Output of a DFT surrogate (not first-principles results).

ML-r²SCAN+rVV10 run on film of body-centered cubic tungsten(100) on orthorhombic calcium zirconate (010) (remark: this method failed a lab check) finished: work of separation W_sep = 2.5 J/m2